Machine-learning estimates:

We ran ML-r2SCAN on a V<sub>Sr</sub><sup>0</sup> center in Sr<sub>2</sub>Ag<sub>6</sub>Bi intermetallic (Cmcm) (Sr-rich) and found that its E<sub>f</sub> is 2.72 eV.